Estimated by a model fitted to DFT

anatase TiO₂, niobium–phosphorus complex (Nb_Ti–P_Ti) | surrogate DFT-HSE06 (remark: shallow levels aren't counted) | transition level above valence band (+2/0) 3.56 eV
tetragonal GeO₂, chlorine–hydrogen complex (Clᵢ–Hᵢ) | ML-estimated DFT-HSE06 (remark: shallow levels aren't counted) | transition level above valence band (+2/0) 2.49 eV
bixbyite Y₂O₃, gallium–phosphorus complex (Ga_Y–P_Y) | ML-DFT-HSE06 (remark: shallow levels aren't counted) | transition level above valence band (+2/0) 3.75 eV
alpha-Al₂O₃, selenium–vacancy complex (Se_O–Vac_O) | estimated DFT-HSE06 (remark: shallow levels aren't counted) | transition level above valence band (+3/+2) 0.98 eV
monoclinic HfO₂, niobium–iron complex (Nb_Hf–Feᵢ) | surrogate DFT-HSE06 (remark: shallow levels aren't counted) | transition level above valence band (+4/+3) 1.53 eV
cubic diamond (C), hydrogen–antimony complex (H_C–Sb_C) | ML-estimated DFT-HSE06 (remark: shallow levels aren't counted) | transition level above valence band (0/-2) 3.9 eV
tetragonal SnO, silver–gallium complex (Ag_Sn–Ga_Sn) | ML-predicted DFT-HSE06 (remark: shallow levels aren't counted) | transition level above valence band (0/-1) 0.4 eV
2H-WSe2 (P63/mmc), C on Se's site next to Ti on W's site | ML-predicted DFT-HSE06 (remark: shallow levels aren't counted) | transition level above valence band (-1/-2) 0.8 eV
cubic Sc₂O₃, nitrogen–rhenium complex (N_O–Re_Sc) | ML-DFT-HSE06 (remark: shallow levels aren't counted) | transition level above valence band (+7/+5) 0.62 eV
4H-SiC, chlorine–gallium complex (Cl_Si–Ga_C) | ML-estimated DFT-HSE06 (remark: shallow levels aren't counted) | transition level above valence band (-1/-2) 3.02 eV
β-Si₃N₄, carbon–potassium complex (C_Si–Kᵢ) | ML-estimated DFT-HSE06 (remark: shallow levels aren't counted) | transition level above valence band (-1/-3) 4.82 eV
rhombohedral LaAlO3 (R-3c), F on O's site next to Mo on La's site | estimated DFT-HSE06 (remark: shallow levels aren't counted) | transition level above valence band (+1/0) 4.46 eV